Machine-learning estimates (not simulated directly):

anticotunnite Li2O, N atom occupying an O lattice site / ML-hybrid DFT (HSE06) (remark: further charges may be stable) / transition level above valence band (0/-1) 2.46 eV
Al2S3 (Cc, monoclinic), Ti atom occupying an Al lattice site / ML-hybrid DFT (HSE06) (remark: further charges may be stable) / transition level above valence band (0/-1) 2.78 eV
Cd2SeS (P3m1), N on S's site / ML-r2SCAN+rVV10 with HSE06 band edges (remark: further charges may be stable) / transition level above valence band (0/-1) 0.30 eV
Hg(N3)2 (P21/c), P on N's site / ML-r2SCAN+rVV10 with HSE06 band edges (remark: further charges may be stable) / transition level above valence band (0/-1) 2.32 eV
ZnMgCaP2 (P3m1, trigonal), Ge atom occupying a P lattice site / ML-hybrid DFT (HSE06) (remark: further charges may be stable) / transition level above valence band (0/-1) 0.33 eV
ordered Mg0.2Zn0.8O (P3m1, trigonal), F atom occupying an O lattice site / ML-r2SCAN with HSE06 band edges (remark: further charges may be stable) / transition level above valence band (0/-1) 3.03 eV
Al2Ba7Se9 (P312, trigonal), antisite Se on the Al sublattice / ML-r2SCAN with HSE06 band edges (remark: further charges may be stable) / transition level above valence band (0/-1) 0.92 eV
SrNa4P2 (R-3m, rhombohedral), Na-site vacancy / ML-hybrid DFT (HSE06) (remark: further charges may be stable) / transition level above valence band (0/-1) 0.18 eV
Sr4Ga2Te2Se5 (P-1), Mg on Sr's site / ML-r2SCAN+rVV10 with HSE06 band edges (remark: further charges may be stable) / transition level above valence band (0/-1) 2.43 eV
ZnS (P63mc, hexagonal), Al atom occupying a Zn lattice site / ML-hybrid DFT (HSE06) (remark: further charges may be stable) / transition level above valence band (0/-1) 3.50 eV
Bi2BaO4 (C2/m, monoclinic), Sn atom occupying a Bi lattice site / ML-r2SCAN+rVV10 with HSE06 band edges (remark: further charges may be stable) / transition level above valence band (0/-1) 2.03 eV
Be2Al3BS8 (C2/m), B on Be's site / ML-r2SCAN with HSE06 band edges (remark: further charges may be stable) / transition level above valence band (0/-1) 2.63 eV
AgGaS2 (Pna21), Ag vacancy / ML-r2SCAN with HSE06 band edges (remark: further charges may be stable) / transition level above valence band (0/-1) 0.16 eV
ordered BeSiAs1.5P0.5 (C2, monoclinic), Li atom occupying a Be lattice site / ML-r2SCAN with HSE06 band edges (remark: further charges may be stable) / transition level above valence band (0/-1) 0.05 eV
Al4GeO4 (Cmc21, orthorhombic), Ti atom occupying an Al lattice site / ML-r2SCAN with HSE06 band edges (remark: further charges may be stable) / transition level above valence band (0/-1) 3.49 eV
W3Y2O12 (Pbcn, orthorhombic), Zr atom occupying an Y lattice site / ML-hybrid DFT (HSE06) (remark: further charges may be stable) / transition level above valence band (0/-1) 5.96 eV